PbZr$_{0.25}$Ti$_{0.75}$O$_{3}$/Ba$_{0.5}$Sr$_{0.5}$HfO$_{3}$ heterojunction (substrate: KTaO$_{3}$(001))
functional: an ML model of a dielectric-dependent hybrid + spin-orbit coupling
remark: this method failed a lab check
electron barrier from the first layer into the second: 2.19 eV

Ba$_{0.5}$Pb$_{0.5}$TiO$_{3}$/Ba$_{0.5}$Sr$_{0.5}$ZrO$_{3}$ heterojunction (substrate: SrGeO$_{3}$(001))
functional: an ML model of a dielectric-dependent hybrid + spin-orbit coupling
remark: this method failed a lab check
electron barrier from the first layer into the second: 1.55 eV

β-Al0.25In0.25Ga1.5O3/β-AlGaO3 on β-Al0.25Ga1.75O3(−201)
functional: an ML model of a dielectric-dependent hybrid + spin-orbit coupling
remark: this method failed a lab check
electron barrier from the first layer into the second: 0.75 eV

BiSc0.5In0.5O3/Ca0.5Pb0.5Hf0.75Ti0.25O3 on NdGaO3(001)
functional: an ML model of a dielectric-dependent hybrid + spin-orbit coupling
remark: this method failed a lab check
electron barrier from the first layer into the second: -0.05 eV

La$_{0.5}$Bi$_{0.5}$Sc$_{0.5}$Y$_{0.5}$O$_{3}$/SrHfO$_{3}$ heterojunction (substrate: NdScO$_{3}$(001))
functional: an ML model of a dielectric-dependent hybrid + spin-orbit coupling
remark: this method failed a lab check
electron barrier from the first layer into the second: 1.20 eV

AgNbO$_{3}$/BiGaO$_{3}$ heterojunction (substrate: PbTiO$_{3}$(001))
functional: an ML model of a dielectric-dependent hybrid + spin-orbit coupling
remark: this method failed a lab check
electron barrier from the first layer into the second: 1.01 eV

La$_{0.5}$Y$_{0.5}$ScO$_{3}$/BaTiO$_{3}$ heterojunction (substrate: PbHfO$_{3}$(001))
functional: an ML model of a dielectric-dependent hybrid + spin-orbit coupling
remark: this method failed a lab check
electron barrier from the first layer into the second: -2.74 eV

LaScO$_{3}$/SrZr$_{0.25}$Ge$_{0.75}$O$_{3}$ heterojunction (substrate: BaSnO$_{3}$(001))
functional: an ML model of a dielectric-dependent hybrid + spin-orbit coupling
remark: this method failed a lab check
electron barrier from the first layer into the second: -1.96 eV